Properties predicted by machine learning for materials that may not exist

| Crystal | Functional | Remark | Result |
|---|---|---|---|
| R3m GeTe(11-20) on F-43m NbFeSb(110) | ML-r²SCAN+rVV10 with HSE06 band edges | - | valence-band offset (GeTe minus NbFeSb) 0.50 eV |
| In₂Se₃(101̄0) covered by NaYS₂(101̄1) | ML-r²SCAN+rVV10 with HSE06 band edges | - | valence-band offset (NaYS₂ minus In₂Se₃) -0.68 eV |
| InP(111)A covered by As₂Te₃(201), fit 3 | ML-r²SCAN+rVV10 with HSE06 band edges | - | valence-band offset (As₂Te₃ minus InP) 0.09 eV |
| Cs₂ZrCl₆(100) covered by LiCl(100) | ML-r²SCAN+rVV10 with HSE06 band edges | - | valence-band offset (LiCl minus Cs₂ZrCl₆) -0.67 eV |
| Fd-3m ZnAl2O4(111) on Fm-3m PbSe(100) | ML-r²SCAN+rVV10 with HSE06 band edges | - | valence-band offset (ZnAl₂O₄ minus PbSe) -2.74 eV |
| C2/c SrGa4O7(001) on P4/nmm SnO(001) | ML-r²SCAN+rVV10 with HSE06 band edges | - | valence-band offset (SrGa₄O₇ minus SnO) -3.09 eV |
| C2/c BiVO4(010) on I41/a NbO2(101) | ML-r²SCAN+rVV10 with HSE06 band edges | - | valence-band offset (BiVO₄ minus NbO₂) -1.99 eV |
| TeO₂(110) covered by LiNbO₂(0001) | ML-r²SCAN+rVV10 with HSE06 band edges | - | valence-band offset (LiNbO₂ minus TeO₂) 2.68 eV |
| CsICl₂(123̄2) covered by FeBO₃(101̄4) | ML-r²SCAN+rVV10 with HSE06 band edges | - | valence-band offset (FeBO₃ minus CsICl₂) -1.38 eV |
| HfS₂(0001) covered by SiO₂(001) (I4̄2d) | ML-r²SCAN+rVV10 with HSE06 band edges | - | valence-band offset (SiO₂ minus HfS₂) -3.06 eV |
| TeO₂(101) covered by BaTiF₆(101̄0) | ML-r²SCAN+rVV10 with HSE06 band edges | - | valence-band offset (BaTiF₆ minus TeO₂) -3.37 eV |
| V₂Se₉(110) covered by CoCr₂O₄(110) | ML-r²SCAN+rVV10 with HSE06 band edges | - | valence-band offset (CoCr₂O₄ minus V₂Se₉) -1.00 eV |
| hexagonal MoTe₂(0001) covered by RbTbSe₂(0001) | ML-r²SCAN+rVV10 with HSE06 band edges | 4f levels left out | valence-band offset (RbTbSe₂ minus MoTe₂) 0.91 eV |
| Cu₂ZnSnS₄(100) covered by Ba₄Sb₂O(001) | ML-r²SCAN+rVV10 with HSE06 band edges | - | valence-band offset (Ba₄Sb₂O minus Cu₂ZnSnS₄) 0.88 eV |
| AlSb(110) covered by HfO₂(010) (Pbca) | ML-r²SCAN+rVV10 with HSE06 band edges | - | valence-band offset (HfO₂ minus AlSb) -4.26 eV |
| hexagonal CuAlO₂(101̄0) covered by RbLaSe₂(101̄1) | ML-r²SCAN+rVV10 with HSE06 band edges | - | valence-band offset (RbLaSe₂ minus CuAlO₂) 0.68 eV |
| t-ZrO₂(001) covered by SrTiO₃(110) | ML-r²SCAN+rVV10 with HSE06 band edges | - | valence-band offset (SrTiO₃ minus ZrO₂) 0.62 eV |
| Ba₂MgWO₆(100) covered by ZnGa₂Te₄(100) | ML-r²SCAN+rVV10 with HSE06 band edges | - | valence-band offset (ZnGa₂Te₄ minus Ba₂MgWO₆) 0.82 eV |
| InGaP₂(112) [zincblende (110)] covered by Rb₂HgO₂(001), fit 3 | ML-r²SCAN+rVV10 with HSE06 band edges | - | valence-band offset (Rb₂HgO₂ minus InGaP₂) 0.88 eV |
| Fm-3m K2Te(110) on Pm-3m BaSnO3(110) | ML-r²SCAN+rVV10 with HSE06 band edges | - | valence-band offset (K₂Te minus BaSnO₃) 1.83 eV |
| P-43m Cu3TaSe4(110) on P-4m2 AlInP2(100) [zincblende (110)], fit 2 | ML-r²SCAN+rVV10 with HSE06 band edges | - | valence-band offset (Cu₃TaSe₄ minus AlInP₂) 0.06 eV |
| Cu₂MgSiS₄(110) covered by cubic La₂O₃(110) | ML-r²SCAN+rVV10 with HSE06 band edges | - | valence-band offset (La₂O₃ minus Cu₂MgSiS₄) -1.30 eV |
| InP(111)A covered by rhombohedral LaAlO₃(0001), fit 2 | ML-r²SCAN+rVV10 with HSE06 band edges | - | valence-band offset (LaAlO₃ minus InP) -3.17 eV |
| SnSe(100) (Pnma) covered by Cu₂SnS₃(010) | ML-r²SCAN+rVV10 with HSE06 band edges | - | valence-band offset (Cu₂SnS₃ minus SnSe) -0.11 eV |